Estimated by a model fitted to DFT

Calculations on the first-neighbour pair formed by a vacancy left by a missing O atom and the Li interstitial in β-Ga2O3 with ML-predicted HSE06 yield an equilibrium binding energy at the conduction band's bottom of 0.17 eV. Calculations on B substituting for Ti next to Sc in place of one Ti atom in anatase TiO2 with ML-estimated HSE06 yield a binding energy (positive if they attract) (B_Ti(0) + Sc_Ti(+1) → B_Ti–Sc_Ti(+1)) of 0.93 eV.